Surrogate-model predictions

Task: estimate the ML-r2SCAN+rVV10 result for the cubic ScAl3(111)/orthorhombic Si2N2O(100) interface (remark: this method failed a lab check: work of separation).
Answer: work of interfacial separation 2.88 J/m2

Q: What does ML-r2SCAN+rVV10 give for the pyrite-type PdSb2(110)/half-Heusler YNiSb(110) interface (remark: this method failed a lab check: work of separation)?
A: The work of interfacial separation is 2.03 J/m2.

Q: What does ML-r2SCAN+rVV10 give for the bcc V(100)/rhombohedral HgIn(01-12) interface?
A: The work of interfacial separation is 2.78 J/m2.

Q: What does ML-r2SCAN+rVV10 give for Fm-3m Ni(111) on P-6m2 TaN(10-10)?
A: The work of interfacial separation is 2.85 J/m2.

Q: What does ML-r2SCAN+rVV10 give for the cuprite Cu2O(111)/4H SiC(0001)B interface?
A: The work of interfacial separation is 3.4 J/m2.

Q: What does ML-r2SCAN+rVV10 give for the hexagonal Zn(0001)/hexagonal Ru7B3(11-20) interface?
A: The work of interfacial separation is 3.6 J/m2.

Q: What does ML-r2SCAN+rVV10 give for P63mc InN(11-20) on F-43m CdSe(110)?
A: The work of interfacial separation is 0.92 J/m2.

Task: estimate the ML-r2SCAN+rVV10 result for P6/mmm ZrB2(10-11) on Pm-3m ScPt(111).
Answer: work of interfacial separation 3.06 J/m2

Task: estimate the ML-r2SCAN+rVV10 result for the Zr(0001)/TiSi2(111) (C49 type) interface (remark: this method has passed no lab check, and failed one on pairs that react).
Answer: work of separation (WoS) 3.9 J/m2

Q: What does ML-r2SCAN+rVV10 give for the hexagonal PdTe(0001)/hexagonal Tc(0001) interface?
A: The work of interfacial separation is 3.16 J/m2.

Q: What does ML-r2SCAN+rVV10 give for the cubic ZnS(100)/tetragonal BaWO4(001) interface?
A: The work of interfacial separation is 0.79 J/m2.

Q: What does ML-r2SCAN+rVV10 give for the B2 TiRe(110)/tetragonal CsAuCl3(112) interface (remark: this method failed a lab check: work of separation)?
A: The work of interfacial separation is 2.66 J/m2.

Q: What does ML-r2SCAN+rVV10 give for the oP10-CrB4(001)/TiO2(101) (I4_1/amd) interface (remark: this method failed a lab check: work of separation)?
A: The work of interfacial separation is 1.53 J/m2.

Q: What does ML-r2SCAN+rVV10 give for the fluorite-type NiSi2(110)/pyrite-type PdSb2(110) interface?
A: The work of interfacial separation is 1.87 J/m2.

Q: What does ML-r2SCAN+rVV10 give for the hexagonal Sm(0001)/trigonal La2O3(0001) interface (remark: this method failed a lab check: work of separation)?
A: The work of interfacial separation is 1.24 J/m2.

Q: What does ML-r2SCAN+rVV10 give for the cubic ZnSe(111)A/TiSi2-type RuAl2(001) interface?
A: The work of interfacial separation is 1.14 J/m2.